Estimated by a model fitted to DFT

Crystal  Functional  Remark  Work of separation [J/m²]
Pm-3m LaPd3(110) on Fm-3m SrS(100)  surrogate r2SCAN+rVV10  this method failed a lab check: work of separation  1.22
I4/mcm barium ditelluride (101) on P2₁/c barium orthotitanate (010)  surrogate r2SCAN+rVV10  -  0.6
P4/mmm FeNi(001) on I4/mmm Sr₄As₂O(001)  surrogate r2SCAN+rVV10  this method failed a lab check: work of separation  1.18
P63/mmc Ta3AlC2(0001) on P63/mmc Tm(0001)  surrogate r2SCAN+rVV10  -  3.82
Fd3̄m LaRu₂(110) on I4̄2d copper indium sulfide (110)  surrogate r2SCAN+rVV10  this method failed a lab check: work of separation  2.26
C2/m Pt₃Si(110) on P6̄2m Pd₂Ge(112̄1)  surrogate r2SCAN+rVV10  -  3.05
Im3̄m chromium(111) on P4₂/nmc zirconia(100)  surrogate r2SCAN+rVV10  this method failed a lab check: work of separation  2.23
P6₃/mmc Ti₂AlN(101̄0) on Pnnm nickel diantimonide (101)  surrogate r2SCAN+rVV10  -  1.49
Pm3̄m LaPd₃(100) on Fm3̄m calcium selenide (100)  surrogate r2SCAN+rVV10  this method failed a lab check: work of separation  1.28
P6₃/mmc Ta₄AlC₃(0001) on Imma magnesium heptaboride (001)  surrogate r2SCAN+rVV10  this method failed a lab check: work of separation  3.92
Mo(110) on InTaO4(010) (wolframite structure)  surrogate r2SCAN+rVV10  this method failed a lab check: a work of adhesion's change between two substrates  2.37
I4/mmm diplatinum silicide (101) on P6₃/mmc cobalt(101̄0)  surrogate r2SCAN+rVV10  -  3.36